Predictions of a model fitted to DFT for materials that may not exist

CuMn3F8 [P1], at a temperature of 300 K by ML-r2SCAN+U → lattice thermal conductivity without isotope scattering 2.23 W/mK
Cu6TaVS8 [Pnma], at a temperature of 300 K by ML-r2SCAN+rVV10 → lattice thermal conductivity without isotope scattering 4.0 W/mK
ZrSi2O6 [C2/c], at a temperature of 300 K by ML-r2SCAN → lattice thermal conductivity without isotope scattering 8.8 W/mK
SrAl2Se2O2 [Cccm], at 300 K by ML-r2SCAN+rVV10 → lattice thermal conductivity without isotope scattering 4.1 W/mK
CdCrF5 [C2/c], at 300 K by ML-r2SCAN+U → lattice thermal conductivity without isotope scattering 1.91 W/mK
Mn2Al10Ni2Hg2Se21 [P-4], at 300 K by ML-r2SCAN+rVV10 → lattice thermal conductivity without isotope scattering 1.94 W/mK
Na3VSe4 [P2_1/c], at a temperature of 300 K by ML-r2SCAN+rVV10 → lattice thermal conductivity without isotope scattering 0.46 W/mK
Ba3BPS7 [Pnma] by ML-r2SCAN → isotopically pure average lattice thermal conductivity at 300 K (r2SCAN, BTE) 0.66 W/mK
MgBe2P2 [P-3m1] by ML-r2SCAN+rVV10 → isotopically pure average lattice thermal conductivity at 300 K (r2SCAN, BTE) 15.7 W/mK
Cs2SrO3 [Cmce], at a temperature of 300 K by ML-r2SCAN+U → lattice thermal conductivity without isotope scattering 1.13 W/mK
TiMn3Ge2Bi6O18 [R3], at a temperature of 300 K by ML-r2SCAN+U → lattice thermal conductivity without isotope scattering 1.53 W/mK
KLa5Ti5O18 [R3], at a temperature of 300 K by ML-r2SCAN → lattice thermal conductivity without isotope scattering 2.09 W/mK